RaHfSn2S3O3 in P2
functional: ML-r²SCAN
Eg (r2SCAN, no SOC): 2.12 eV

Al11Tl4GaAs16 in #2
functional: ML-r²SCAN
Eg (r2SCAN, no SOC): 1.07 eV

LaDy3V4O16 in #21
functional: ML-r²SCAN
remark: 4f levels left out
Eg (r2SCAN, no SOC): 3.38 eV

C13F14BrB in #4
functional: ML-r²SCAN
Eg (r2SCAN, no SOC): 3.78 eV

C6H6ClP in #14
functional: ML-r²SCAN
Eg (r2SCAN, no SOC): 3.56 eV

SrCa3V2Bi2O12 in #15
functional: ML-r²SCAN
Eg (r2SCAN, no SOC): 3.29 eV

Cs2P4S7 in P-1
functional: ML-r²SCAN
Eg (r2SCAN, no SOC): 2.59 eV

Rb3P6N11 in P4132
functional: ML-r²SCAN
Eg (r2SCAN, no SOC): 4.59 eV

Te4H10Bi in P21/c
functional: ML-r²SCAN
Eg (r2SCAN, no SOC): 1.52 eV

Ca2Pt3O8 in #12
functional: ML-r²SCAN
Eg (r2SCAN, no SOC): 1.64 eV

Na2In2TeS3 in C2
functional: ML-r²SCAN
Eg (r2SCAN, no SOC): 2.27 eV

CsTl3Re3Se2S6 in #148
functional: ML-r²SCAN
Eg (r2SCAN, no SOC): 1.45 eV